a-Te-Sb (30 at.% Sb, balance Te); ML-r²SCAN+rVV10 (remark: a learned potential made the glass); ρ: 5.9 g/cm^3
a-Ta$_{0.41}$Ba$_{0.22}$Hf$_{0.2}$Ti$_{0.17}$O$_{1.98}$; ML-r²SCAN+rVV10 (remark: a learned potential made the glass); ρ: 6.9 g/cm^3